MgY2Te4 in Fd-3m, #227
functional: ML-hybrid DFT (HSE06)
estimated VBM–CBM gap: 1.35 eV

ZrInSe3 in P-3m1, #164
functional: ML-hybrid DFT (HSE06)
estimated VBM–CBM gap: 0.74 eV

Si31C33 in P-43m, #215
functional: ML-hybrid DFT (HSE06)
estimated VBM–CBM gap: 2.26 eV

Ag2BaTe2O6 in P-1, #2
functional: ML-hybrid DFT (HSE06)
estimated VBM–CBM gap: 3.62 eV

AlBa5I5 in C2/m, #12
functional: ML-hybrid DFT (HSE06)
estimated VBM–CBM gap: 0.10 eV

Ru2ZrO6 in P-31m, #162
functional: ML-hybrid DFT (HSE06)
estimated VBM–CBM gap: 1.15 eV

Sr2AlSe3 in R-3c
functional: ML-hybrid DFT (HSE06)
estimated VBM–CBM gap: 2.60 eV

TiMg3O5 in C2/c, #15
functional: ML-GW (G0W0 from r2SCAN)
estimated VBM–CBM gap: 5.69 eV

BiAsPb4S7 in C2/c, #15
functional: ML-hybrid DFT (HSE06)
estimated VBM–CBM gap: 1.47 eV

C11H11N3O in P21, #4
functional: ML-hybrid DFT (HSE06)
estimated VBM–CBM gap: 3.88 eV

NpTlSe2Br in P21/m, #11
functional: ML-hybrid DFT (HSE06)
estimated VBM–CBM gap: 1.81 eV

NbCuO2 in P63/mmc, #194
functional: ML-hybrid DFT (HSE06)
estimated VBM–CBM gap: 1.33 eV